Machine-learning estimates, not calculations

## diamond-cubic germanium (Fd-3m), substitutional B adjacent to K in an interstitial position (B(Ge)–Kᵢ)
surrogate DFT-HSE06 results
binding energy (positive if they attract) (Fermi level at the valence band's top): 0.29 eV

## 2H-aluminium nitride, As-on-Al substitution adjacent to a La-on-Al substitution (As(Al)–La(Al))
ML-predicted DFT-HSE06 results
binding energy (positive if they attract) (Fermi level at the conduction band's bottom): 0.71 eV

## rhombohedral lanthanum aluminum oxide, Ge-on-La substitution adjacent to a Sr-on-La substitution (Ge(La)–Sr(La))
ML-estimated DFT-HSE06 results
remark: shallow levels aren't counted
transition level above valence band (-2/-4): 5.1 eV

## Si (Fd-3m), W migration by the vacancy mechanism, diamond-cubic, on Si's site, paired with a vacancy of Si, charge 0
ML-estimated DFT-HSE06 results
migration barrier: 2.32 eV

## monoclinic zirconium oxide, Ga-on-Zr substitution adjacent to Cl in an interstitial position (Ga(Zr)–Clᵢ)
ML-predicted DFT-HSE06 results
binding energy (positive if they attract) (Ga_Zr(0) + Cl_i(+2) → Ga_Zr–Cl_i(+2)): 1.61 eV

## InGaZnO₄ (indium gallium zinc oxide) (P2/m), Al-on-In substitution adjacent to a Cd-on-Zn substitution (Al(In)–Cd(Zn)), atomically ordered alloy
ML-estimated DFT-HSE06 results
remark: shallow levels aren't counted
transition level above valence band (+1/0): 0.28 eV

## cuprite (dicopper oxide), Sn-on-Cu substitution adjacent to C in an interstitial position (Sn(Cu)–Cᵢ)
ML-DFT-HSE06 results
binding energy (positive if they attract) (Sn_Cu(+1) + C_i(0) → Sn_Cu–C_i(+1)): 0.57 eV

## fluorite calcium difluoride, O-on-F substitution adjacent to N in an interstitial position (O(F)–Nᵢ)
ML-estimated DFT-HSE06 results
binding energy (positive if they attract) (O_F(-1) + N_i(0) → O_F–N_i(-1)): 0.54 eV

## beta-Si3N4 (P63/m), S on N's site next to a vacancy of N
estimated DFT-HSE06 results
remark: shallow levels aren't counted
transition level above valence band (+2/0): 2 eV

## α-aluminium oxide (R-3c), Li-on-Al substitution adjacent to an O vacancy (Li(Al)–V(O))
estimated DFT-HSE06 results
binding energy (positive if they attract) (Fermi level at the conduction band's bottom): -0.2 eV

## wurtzite gallium(III) nitride (P6₃mc), F in an interstitial position adjacent to O in an interstitial position (Fᵢ–Oᵢ)
ML-predicted DFT-HSE06 results
binding energy (positive if they attract) (between neutral defects): 1.31 eV

## wurtzite zinc(II) oxide, Cr in an interstitial position adjacent to H in an interstitial position (Crᵢ–Hᵢ)
ML-estimated DFT-HSE06 results
binding energy (positive if they attract) (Cr_i(0) + H_i(+1) → Cr_i–H_i(+1)): 0.46 eV